Surrogate-model predictions

Task: estimate the ML-r²SCAN+rVV10 result for Fm-3m Ag(110) on Pnma BaCu2Se2(100) (remark: this method failed a lab check: work of separation).
Answer: work of separation per unit area 1.54 J/m²

Task: estimate the ML-r²SCAN+rVV10 result for Pm-3m ThRh3(100) on P63mc PbI2(0001) [4H polytype] (remark: this method failed a lab check: work of separation).
Answer: work of separation per unit area 1.52 J/m²

Q: What does ML-r²SCAN+rVV10 give for I4/mcm CoSn2(100) on I41/a SrZnF4(101) (remark: this method failed a lab check: work of separation)?
A: The work of separation per unit area is 0.65 J/m².

Task: estimate the ML-r²SCAN+rVV10 result for cementite-type Cr3C (010) on top of tetragonal CuGaSe2 (101) (remark: this method failed a lab check: work of separation).
Answer: work of separation per unit area 3.01 J/m²

Task: estimate the ML-r²SCAN+rVV10 result for hexagonal Sr (10-11) on top of orthorhombic PdSi (111).
Answer: work of separation per unit area 2.04 J/m²

Q: What does ML-r²SCAN+rVV10 give for orthorhombic Y4C5 (110) on top of tetragonal NbRu (110)?
A: The work of separation per unit area is 3.14 J/m².

Task: estimate the ML-r²SCAN+rVV10 result for orthorhombic Ca2Ge (011) on top of β-BaCu4S3 (010).
Answer: work of separation per unit area 1.09 J/m²

Q: What does ML-r²SCAN+rVV10 give for I4/mmm MoSi2(101) on P63/mmc Co(10-10)?
A: The work of separation per unit area is 4.09 J/m².

Q: What does ML-r²SCAN+rVV10 give for trigonal Ti6O (0001) on top of hexagonal MgTe (10-10) (remark: this method failed a lab check: work of separation)?
A: The work of separation per unit area is 1.61 J/m².

Task: estimate the ML-r²SCAN+rVV10 result for RuAl (110) in contact with tungsten carbide-structured TaN (10−10) (remark: this method has passed no lab check, and failed one on pairs that react).
Answer: interface separation energy 2.86 J/m²

Task: estimate the ML-r²SCAN+rVV10 result for F-43m YPtSb(100) on P21/c TaON(11-1).
Answer: work of separation per unit area 1.29 J/m²

Task: estimate the ML-r²SCAN+rVV10 result for tetragonal MnGa (001) on top of α-Al (111).
Answer: work of separation per unit area 3.32 J/m²

Task: estimate the ML-r²SCAN+rVV10 result for cubic BN (110) on top of SiO2 (100) [I-42d].
Answer: work of separation per unit area 1.29 J/m²

Task: estimate the ML-r²SCAN+rVV10 result for Pm-3m ScAl3(111) on Pm-3m SrTl(110).
Answer: work of separation per unit area 1.52 J/m²

Task: estimate the ML-r²SCAN+rVV10 result for NaCl-type PaAs (100) on top of orthorhombic CoB (210).
Answer: work of separation per unit area 2.71 J/m²

Q: What does ML-r²SCAN+rVV10 give for C2 Ni5Ge3(110) on P6/mmm YSi2(10-11)?
A: The work of separation per unit area is 2.58 J/m².

Task: estimate the ML-r²SCAN+rVV10 result for cubic Rb2TeCl6 (111) on top of hexagonal K3Sb (10-10).
Answer: work of separation per unit area 0.32 J/m²

Task: estimate the ML-r²SCAN+rVV10 result for PbFCl-type NdSF (001) on top of monoclinic ZnV2O6 (001).
Answer: work of separation per unit area 0.61 J/m²

Task: estimate the ML-r²SCAN+rVV10 result for WC-type ZrTe (11-20) on top of orthorhombic Ta5B6 (010).
Answer: work of separation per unit area 2.54 J/m²

Q: What does ML-r²SCAN+rVV10 give for cubic Ca (110) on top of NaCl-type TbAs (100)?
A: The work of separation per unit area is 1.55 J/m².

Q: What does ML-r²SCAN+rVV10 give for hexagonal TaB2 (10-12) on top of cubic LaZn (110)?
A: The work of separation per unit area is 3.18 J/m².

Q: What does ML-r²SCAN+rVV10 give for Pt(001) on SrO(110) (rock salt structure) (remark: this method failed a lab check: a work of adhesion's change between two substrates)?
A: The interface separation energy is 1.71 J/m².

Q: What does ML-r²SCAN+rVV10 give for tetragonal NbPd3 (112) on top of hexagonal Co (10-10)?
A: The work of separation per unit area is 4.1 J/m².

Q: What does ML-r²SCAN+rVV10 give for rhombohedral Ni3Se2 (10-11) on top of tetragonal CrO2 (110)?
A: The work of separation per unit area is 1 J/m².

Task: estimate the ML-r²SCAN+rVV10 result for Pm-3m TiTc(100) on Fm-3m ScSb(100).
Answer: work of separation per unit area 2.77 J/m²

Q: What does ML-r²SCAN+rVV10 give for Na(110) on Sr-ended SrHfO3(101) (orthorhombic perovskite structure) (remark: this method failed a lab check: a work of adhesion's change between two substrates)?
A: The interface separation energy is 0.54 J/m².

Q: What does ML-r²SCAN+rVV10 give for hexagonal TiB2 (10-12) on top of cubic Cu3Au (100)?
A: The work of separation per unit area is 3.7 J/m².

Q: What does ML-r²SCAN+rVV10 give for face-centered cubic Ni (100) on top of cubic ScS (100)?
A: The work of separation per unit area is 2.43 J/m².

Task: estimate the ML-r²SCAN+rVV10 result for La(111) on WO2(100) (tugarinovite structure) (remark: this method has passed no lab check, and failed one on pairs that react).
Answer: interface separation energy 2.24 J/m²

Q: What does ML-r²SCAN+rVV10 give for B2 SmRh (110) on top of cubic FeNi3 (111)?
A: The work of separation per unit area is 3.29 J/m².

Q: What does ML-r²SCAN+rVV10 give for tetragonal CoSn2 (100) on top of tetragonal Sr2ZnN2 (110) (remark: this method failed a lab check: work of separation)?
A: The work of separation per unit area is 1.06 J/m².

Q: What does ML-r²SCAN+rVV10 give for oP10-CrB4 (100) on top of orthorhombic Bi2GeO5 (100) (remark: this method failed a lab check: work of separation)?
A: The work of separation per unit area is 3.54 J/m².